Wherever a method is named below, the value is a machine-learned estimate of what it would give, not a calculation or measurement. Some random noise has been added.

For Au(111) in contact with FeSi-type RhSi(001) across an interface containing S at 1/4 monolayer coverage (remark: this method has passed no lab check, and failed one on pairs that react), ML-estimated r2SCAN+rVV10 gives the relaxed film-substrate work of separation as 0.9 J/m².
The ML-estimated HSE06 prediction for the binding energy (separated minus paired, all defects neutral) of one Li atom in place of a host Ga atom and Al substituting for Ga side by side in zinc-blende GaP is 0.70 eV.
With ML-estimated r2SCAN, the segregation energy (energy change on moving the dopant from inside the semiconductor to its most stable interface site) for Ga substituting for Si at the junction of ScGe and Si(110) (remark: an idealized interface) is -1.15 eV.
The defect binding energy (pair and separate parts all uncharged, positive means bound) that ML-estimated HSE06 assigns to the 1NN complex of substitutional Li on the Al site with a single Nb atom replacing La in LaAlO3 is about 5.6 eV.
For an interface between Mo (bcc) and Si(001) containing an interstitial Na atom (remark: an idealized interface), the dopant segregation energy (positive if the dopant prefers the semiconductor interior to every interface site) at the ML-estimated r2SCAN level of theory is -1.5 eV.
